crystal, space group, system, method, remark, result
MoSeN, P-6m2, -, ML-r2SCAN+D4, -, bulk modulus 78 GPa
BL TiSiTe, -, -, ML-r2SCAN+rVV10, this method failed a lab check, work of separation 0.459 J/m²
AcWN3, R3m, -, ML-r²SCAN, -, mean linear thermal expansion at 300 K 7.6 ppm/K
HfAuGe2, P4/nmm, -, ML-GGA-PBEsol, -, estimated band gap 0.00 eV
"a-Sn–Ge–Ga–O (28.09 at.% Sn, 4.68 at.% Ge, 0.67 at.% Ga and 66.56 at.% O)", -, -, ML-r2SCAN+rVV10, a learned potential made the glass, formation energy -1.71 eV/atom
crystalline MoWC2 on amorphous Al2O3, -, -, ML-r²SCAN, a learned potential made the glass; this method failed a lab check, effective work function 4.19 eV
Zr3Se2S4, P-3m1, temperature: 300, ML-r2SCAN+D4, -, mean lattice thermal conductivity with one isotope of each element at 300 K by the Boltzmann equation in r2SCAN 8.1 W/(m K)
Ba8Zr3Sb4O24(2 0 1) surface, Cmmm, from the bulk band edges, ML-r²SCAN, -, ionization energy 5.29 eV
"interface of KSb0.5Ta0.5O3 with AgSbO3, pseudomorphic on AgNbO3(001)", -, -, an ML model of a dielectric-dependent hybrid + SOC, this method failed a lab check, hole barrier from the first layer into the second -1.17 eV
SmIn2Ga3O9, P1, -, ML-r²SCAN, -, electronic permittivity by r2SCAN 4.12
KAg2SbSe4, I-42m, (001) surface, ML-r²SCAN, -, ionization energy 5.27 eV
"a-Si–Ta–Ca–O (18.2 at.% Si, 10.3 at.% Ta, 4.6 at.% Ca and 66.8 at.% O)", -, -, ML-r2SCAN+rVV10, a learned potential made the glass, density 4.21 g/cm³
La3Sb3As2O9, Ama2, -, ML-HSE, -, estimated band gap 1.84 eV
orthorhombic YSi(001) on top of orthorhombic RbO(011), -, -, ML-r2SCAN+rVV10 with HSE06 band edges, this method failed a lab check, electron barrier 1.99 eV
Y2AlGaN4, P3_121, -, ML-r²SCAN, -, static permittivity 19.4
CoAl(110) bonded to NaTaO3(010) (orthorhombic perovskite structure), -, -, ML-r2SCAN+rVV10, this method failed a lab check, work of separation 0.63 J/m²
Re-doped Cu at 450 K, -, -, ML-r²SCAN, -, free energy of segregation to grain boundaries -0.27 eV
"interface of In0.3125Al0.125Ga0.5625P0.4375Sb0.5625 with In0.1875Al0.8125As0.125Sb0.875, pseudomorphic on InAs(110)", -, -, ML-HSE06 + SOC, this method failed a lab check, hole barrier from the first layer into the second 0.02 eV
"interface of β-Al0.25In0.5Ga1.25O3 with β-Ga0.5Al1.5O3, pseudomorphic on β-Al1.25In0.5Ga0.25O3(001)", -, -, an ML model of a dielectric-dependent hybrid + SOC, this method failed a lab check, hole barrier from the first layer into the second 0.44 eV
rhombohedral SrCN2(01-12)/tetragonal BaTiO3(100) heterojunction, -, -, ML-r2SCAN+rVV10 with HSE06 band edges, -, valence offset (film less substrate) 0.89 eV
CrFe6PtRh6, P1, -, ML-r²SCAN, -, bulk modulus 203 GPa
Rb2CaHgF6, R3, -, ML-r²SCAN, -, mean electron mass 0.77 m_e
Al4Fe9Co5, Amm2, -, ML-r²SCAN, -, plasma frequency 5.04 eV
In0.6875Ga0.3125As/In0.8125Ga0.1875As0.0625P0.9375 on In0.875Ga0.125P(001), -, -, ML-HSE06 + SOC, this method failed a lab check, hole barrier from the first layer into the second 0.50 eV